Surrogate-model predictions

| formula | system | method | result |
|---|---|---|---|
| 3C-carborundum | sulfur–scandium defect pair (SC–ScSi) | surrogate HSE06 hybrid DFT | complex binding energy (Fermi level at the conduction band minimum, positive = bound) 1.5 eV |
| baddeleyite-type hafnium(IV) oxide | copper–oxygen defect pair (Cu_i–O_i) | estimated HSE06 hybrid DFT | complex binding energy (neutral pair from neutral constituents, positive = bound) 3.91 eV |
| elemental silicon | potassium–potassium defect pair (K_i–K_i) | surrogate HSE06 hybrid DFT | complex binding energy (neutral pair from neutral constituents, positive = bound) -0.25 eV |
| theta-aluminum(III) oxide | interstitial chromium atom neighboring an interstitial vanadium atom | ML-estimated HSE06 hybrid DFT | complex binding energy (Cr_i^{0} + vanadium_i^{0} → (Cr_i-vanadium_i)^{0}, positive = bound) 1.1 eV |